Machine-learning estimates for materials that may not exist (not calculations)

With ML-r2SCAN with HSE06's shift, we obtain for amorphous W₄₉In₁₆Ge₃₅ (remark: a learned potential made the glass; this method failed a lab check) a predicted optical gap E_opt from Tauc extrapolation of 2.05 eV. With ML-r2SCAN, we obtain for a (010)-oriented surface of Mn₂FeCoSn₂ (Cmcm, no. 63) a work function of 4.31 eV. With ML-r2SCAN, we obtain for amorphous SiO₂/HfO₂ with a mixed-oxide dipole layer (75% Lu, 25% Te) (remark: a learned potential made the glass; this method failed a lab check; the HfO2 is largely crystalline) a ΔVt of -0.321 V. Calculations on MnV₂O₄ (Pbcm, no. 57) with ML-r2SCAN+U yield a conduction-band effective mass of 5.9 m0.